CdRaO2 (space group #156) by ML-r²SCAN → average LO phonon energy 44 meV
Y3CuGeS7 (space group #173) by ML-r²SCAN → average LO phonon energy 34 meV
Ba4YInH2N4 (space group #2) by ML-r²SCAN → average LO phonon energy 49 meV
Ba8PtSi2O14 (space group #5) by ML-r²SCAN → average LO phonon energy 39 meV
Ag2BeSiTe4 (space group #121) by ML-r2SCAN+rVV10 and r2SCAN → average LO phonon energy 32 meV
Cs4P2Se6·4H2O (space group Pnnm) by ML-r²SCAN → average LO phonon energy 22 meV
RbY2AgS4 (space group #63) by ML-r²SCAN → average LO phonon energy 33 meV
Zn2AlSbO6 (space group R3) by ML-r²SCAN → average LO phonon energy 72 meV